ML-r²SCAN+rVV10 gives Ni4Sn4SbP3 in No. 194 a lightness (L*) of 81.5.
ML-DFT-r2SCAN gives YZrPd12Pt12 in No. 139 a lightness (L*) of 84.2.